{"compound": "monoclinic Au2La5Mg3Ru3Si6", "space_group": "C2, no. 5", "method": "ML-DFT (r2SCAN)", "intensity reflection coefficient at 633 nm [%]": 48.9}
{"compound": "tetragonal AlMg4Sr5", "space_group": "P4/mmm, no. 123", "method": "ML-DFT (r2SCAN)", "intensity reflection coefficient at 633 nm [%]": 55.8}
{"compound": "trigonal BaCu2Sb2Sr", "space_group": "P-3m1, no. 164", "method": "ML-r²SCAN+rVV10", "intensity reflection coefficient at 633 nm [%]": 48.2}
{"compound": "hexagonal Ag5NiY3", "space_group": "P-62m, no. 189", "method": "ML-DFT (r2SCAN)", "intensity reflection coefficient at 633 nm [%]": 56.5}
{"compound": "Hf2AsSr", "space_group": "P21/m", "method": "ML-DFT (r2SCAN)", "intensity reflection coefficient at 633 nm [%]": 43.5}
{"compound": "tetragonal Au3Li", "space_group": "I4/mmm, no. 139", "method": "ML-DFT (r2SCAN)", "intensity reflection coefficient at 633 nm [%]": 81.8}
{"compound": "orthorhombic BaCaMg10", "space_group": "Pmmm, no. 47", "method": "ML-DFT (r2SCAN)", "intensity reflection coefficient at 633 nm [%]": 75.5}
{"compound": "tetragonal Fe6Hf9Ir6Zn15Zr4", "space_group": "I-4, no. 82", "method": "ML-DFT (r2SCAN)", "intensity reflection coefficient at 633 nm [%]": 55.2}
{"compound": "hexagonal N3P2Sc6Ti4", "space_group": "P-6m2, no. 187", "method": "ML-DFT (r2SCAN)", "intensity reflection coefficient at 633 nm [%]": 48.4}
{"compound": "tetragonal Al2CrNi", "space_group": "P4/mmm, no. 123", "method": "ML-DFT (r2SCAN)", "intensity reflection coefficient at 633 nm [%]": 50.1}
{"compound": "orthorhombic Au10GaSr", "space_group": "Pmmm, no. 47", "method": "ML-DFT (r2SCAN)", "intensity reflection coefficient at 633 nm [%]": 63.3}
{"compound": "tetragonal Ge4Ir3Y2Zn", "space_group": "P-4m2, no. 115", "method": "ML-DFT (r2SCAN)", "intensity reflection coefficient at 633 nm [%]": 54.7}
{"compound": "tetragonal Al2Cu2Ga2PdSb", "space_group": "P-4m2, no. 115", "method": "ML-DFT (r2SCAN)", "intensity reflection coefficient at 633 nm [%]": 66.3}
{"compound": "tetragonal Ir2Na4Pt", "space_group": "I4/mmm, no. 139", "method": "ML-DFT (r2SCAN)", "intensity reflection coefficient at 633 nm [%]": 45.1}
{"compound": "tetragonal CrCu9Zn2", "space_group": "P4/mmm, no. 123", "method": "ML-DFT (r2SCAN)", "intensity reflection coefficient at 633 nm [%]": 73.7}
{"compound": "rhombohedral GaHf4N9Zr5", "space_group": "R-3m, no. 166", "method": "ML-DFT (r2SCAN)", "intensity reflection coefficient at 633 nm [%]": 76.9}
{"compound": "tetragonal AlAuPd2", "space_group": "P4/mbm, no. 127", "method": "ML-DFT (r2SCAN)", "intensity reflection coefficient at 633 nm [%]": 64.0}
{"compound": "orthorhombic RuSn4", "space_group": "Ccce, no. 68", "method": "ML-DFT (r2SCAN)", "intensity reflection coefficient at 633 nm [%]": 51.9}
{"compound": "tetragonal Ga2MnSn2", "space_group": "P4/mbm, no. 127", "method": "ML-DFT (r2SCAN)", "intensity reflection coefficient at 633 nm [%]": 74.2}
{"compound": "tetragonal CuPd7Rb4S8Sn", "space_group": "P4/mmm, no. 123", "method": "ML-DFT (r2SCAN)", "intensity reflection coefficient at 633 nm [%]": 28.5}
{"compound": "tetragonal Ge6Pt9Rh4V11", "space_group": "I4/mmm, no. 139", "method": "ML-DFT (r2SCAN)", "intensity reflection coefficient at 633 nm [%]": 57.6}
{"compound": "tetragonal Cu10Pd7Rh14Si", "space_group": "P-42_1c, no. 114", "method": "ML-DFT (r2SCAN)", "intensity reflection coefficient at 633 nm [%]": 71.6}
{"compound": "Ni3RhAs8", "space_group": "P2/m", "method": "ML-DFT (r2SCAN)", "intensity reflection coefficient at 633 nm [%]": 54.7}
{"compound": "La4CuAu3", "space_group": "Pmm2", "method": "ML-DFT (r2SCAN)", "intensity reflection coefficient at 633 nm [%]": 63.8}
{"compound": "cubic Al4F12K3", "space_group": "Im-3m, no. 229", "method": "ML-r²SCAN+U", "intensity reflection coefficient at 633 nm [%]": 20.3}
{"compound": "monoclinic Al2NbNi2V3", "space_group": "P2/m, no. 10", "method": "ML-DFT (r2SCAN)", "intensity reflection coefficient at 633 nm [%]": 55.8}
{"compound": "hexagonal PdRuTm", "space_group": "P-62m, no. 189", "method": "ML-DFT (r2SCAN)", "intensity reflection coefficient at 633 nm [%]": 60.7}
{"compound": "tetragonal BaPt2Sr2", "space_group": "P4/mbm, no. 127", "method": "ML-DFT (r2SCAN)", "intensity reflection coefficient at 633 nm [%]": 42.9}
{"compound": "orthorhombic Ag4Au2Pr", "space_group": "Cmmm, no. 65", "method": "ML-DFT (r2SCAN)", "intensity reflection coefficient at 633 nm [%]": 67.6}
{"compound": "tetragonal BaGa3In", "space_group": "I4mm, no. 107", "method": "ML-DFT (r2SCAN)", "intensity reflection coefficient at 633 nm [%]": 59.0}
{"compound": "tetragonal Ge6Na3Pb3Sc3Y", "space_group": "P4/mmm, no. 123", "method": "ML-DFT (r2SCAN)", "intensity reflection coefficient at 633 nm [%]": 55.5}
{"compound": "Ac3Si2Ge2", "space_group": "Immm", "method": "ML-DFT (r2SCAN)", "intensity reflection coefficient at 633 nm [%]": 46.2}